Machine-learning estimates, not calculations

1. Ti(0001)/Ti-terminated 211 MAX-structured Ti2SC(0001) interface: ML-estimated r²SCAN+rVV10 (remark: this method has passed no lab check, and failed one on pairs that react) work of separation 4.22 J m-2
2. ScAl3(100) (Pm-3m) on top of Te2SO7(010) (Pmn21): ML-estimated r²SCAN+rVV10 (remark: this method failed a lab check: work of separation) work of separation 0.87 J m-2
3. Re(0001) on La2SiO5(100) (X1 oxyorthosilicate structure): ML-estimated r²SCAN+rVV10 (remark: this method failed a lab check: a work of adhesion's change between two substrates) work of separation 1.3 J m-2
4. LaSn3(100) (Pm-3m) on top of Pt2Ge(10-11) (P-62m): ML-estimated r²SCAN+rVV10 work of separation 2.7 J m-2
5. MoTe2(001) (P21/m) on top of KPrS2(10-14) (R-3m): ML-estimated r²SCAN+rVV10 (remark: this method failed a lab check: work of separation) work of separation 0.36 J m-2
6. P4/mmm MnIr(101) on Fm-3m Ag(111): ML-estimated r²SCAN+rVV10 work of separation 2.73 J m-2
7. IrO2(100) (P42/mnm) on top of TiRu(100) (Pm-3m): ML-estimated r²SCAN+rVV10 work of separation 6.11 J m-2
8. HfB2(11-20) (P6/mmm) on top of Ca2ZnN2(001) (I4/mmm): ML-estimated r²SCAN+rVV10 (remark: this method failed a lab check: work of separation) work of separation 2.41 J m-2
9. ZnTe(110) (F-43m) on top of Ag2O3(010) (Fdd2): ML-estimated r²SCAN+rVV10 work of separation 2.55 J m-2
10. PdAs2(100) (Pa-3) on top of TiCoSb(100) (F-43m): ML-estimated r²SCAN+rVV10 (remark: this method failed a lab check: work of separation) work of separation 2.56 J m-2
11. ScPt3(100) (Pm-3m) on top of Mo2B(001) (I4/mcm): ML-estimated r²SCAN+rVV10 work of separation 5.59 J m-2
12. Pt(111) (Fm-3m) on top of PrOCl(001) (P4/nmm): ML-estimated r²SCAN+rVV10 (remark: this method failed a lab check: work of separation) work of separation 0.64 J m-2
13. Ba3V2O8(01-15) (R-3m) on top of CuAlTe2(103) (I-42d): ML-estimated r²SCAN+rVV10 work of separation 0.89 J m-2
14. LiGa(110) (Fd-3m) on top of KLaO2(10-14) (R-3m): ML-estimated r²SCAN+rVV10 (remark: this method failed a lab check: work of separation) work of separation 0.71 J m-2
15. ZrSiSe(001) (P4/nmm) on top of WN(10-10) (P-6m2): ML-estimated r²SCAN+rVV10 work of separation 0.47 J m-2
16. Au(100) (Fm-3m) on top of K2PdCl6(100) (Fm-3m): ML-estimated r²SCAN+rVV10 (remark: this method failed a lab check: work of separation) work of separation 0.45 J m-2